Output of a DFT surrogate for real and hypothetical materials (not calculations).

- non-crystalline Hf₉₅Si₅ (mass density 3.203 g cm⁻³): ML-r²SCAN+rVV10 (remark: a learned potential made the glass) formation energy relative to the pure elements 0.30 eV atom⁻¹
- Y₂SeS (space group R3m), neutral S vacancy (VS), μ_S at the S-rich limit: ML-r²SCAN+rVV10 energy of formation 5.24 eV
- glassy 57.1GeO₂–23.6Sc₂O₃–19.3La₂O₃ (mol%): ML-HSE (remark: a learned potential made the glass) predicted bandgap with tail states 5.09 eV
- HfTcO4 (space group C2/m), (40-1) surface: ML-r²SCAN ionization potential (IP) 5.66 eV
- InAs/Ga₀.₆₂₅Al₀.₃₇₅As heterojunction, coherently strained to (110)-oriented InP: ML-HSE06 + spin-orbit coupling (remark: this method failed a lab check) conduction-band offset (Al₀.₃₇₅Ga₀.₆₂₅As minus InAs) 0.46 eV
- interface between crystalline ZnVC₂ and amorphous ZrO₂, with 7 O/nm² at the interface: ML-r²SCAN (remark: a learned potential made the glass; this method failed a lab check) EWF 4.33 eV
- glassy 59TeO₂–41SiO₂ (mol%): ML-r²SCAN with HSE06's shift (remark: a learned potential made the glass; this method failed a lab check) predicted Tauc gap 3.73 eV
- amorphous Ho₀.₉Ta₀.₁O₁.₆ in contact with InGaAs₂: ML-r²SCAN with hybrid band edges (remark: a learned potential made the glass; this method failed a lab check; 4f levels left out) conduction band offset (Ho₀.₉Ta₀.₁O₁.₆ relative to InGaAs₂) 2.68 eV